Calculated results with some random noise added

approximate DFT-HSE06 gives the Sc-Al pair (Sc_Hf–Al_Hf) in monoclinic hafnium oxide (P2₁/c) (remark: the host may rearrange around Al_Hf–Sc_Hf(0)) a (0/2-) thermodynamic transition level above the valence band edge of 1.37 eV.